Output of a DFT surrogate for possibly hypothetical materials (not calculations):

LaLuO3 in Pnma, at 300 K / ML-r²SCAN / isotope-pure lattice thermal conductivity (LTC) 2.76 W/m·K